bilayer HfTiTe4 / ML-r2SCAN+rVV10 (remark: this method failed a lab check) / separation work 0.338 J/m2
tetragonal HgLi2GeTe2S2 (P43), substitutional Sb impurity at the Ge site (Sb_Ge), under the most favorable growth conditions for the defect / ML-r2SCAN+rVV10 with HSE06 band edges (remark: further charges may be stable) / ΔHf (EF = E_VBM + Eg/2) 0.88 eV
amorphous tin silicon zinc gallium oxide (Si/(Sn+Si+Zn+Ga) = 0.17, Zn/(Sn+Si+Zn+Ga) = 0.14, Ga/(Sn+Si+Zn+Ga) = 0.13) / ML-r2SCAN+rVV10 (remark: a learned potential made the glass) / density 5.60 g/cm3
HfWO5 (I-4) / ML-r2SCAN+U / ion-clamped dielectric constant 4.22
Rb3CuBr5 (Ibam) / ML-r2SCAN+D4 / predicted band gap 0.43 eV
Cs2RbTiCl6 (C2/m) / ML-r2SCAN+U / formation energy per atom -2.19 eV per atom
orthorhombic SnYGe (Cmcm), (131) facet / ML-r2SCAN+rVV10 / surface formation energy 1.09 J/m2
orthorhombic MgLi (Imma), (112) facet / ML-RPBE / E_ads of CO (RPBE) -0.57 eV
amorphous Ge24Ga31Te27N18 / ML-r2SCAN+rVV10 (remark: a learned potential made the glass) / density 5.27 g/cm3
Na4OI2 (001) on a K2PtS2 (001) substrate / ML-r2SCAN+rVV10 with HSE06 band edges / ΔEv (film relative to the substrate) -1.94 eV
tetragonal SnZn2Rh4V (P4/mmm) / ML-r²SCAN / room-temperature resistivity 33.9 μΩ-cm
rhombohedral Zr12Li23N23 (R3) / ML-r²SCAN / modulus of rigidity 118 GPa
orthorhombic Pt9Sc2Ca (Pnma), (100) facet / ML-RPBE / E_ads of CH3 (RPBE) 0.53 eV
glaserite-type V2ScK3O8, (0001) facet / ML-r²SCAN / ionization energy 6.35 eV
trigonal AlSiO3 (P-31m), (0001) facet / ML-r²SCAN / surface formation energy 1.93 J/m2
Rb3TlHg8Cl20 (P-1), (122) surface / ML-r2SCAN+rVV10 / surface formation energy 0.22 J/m2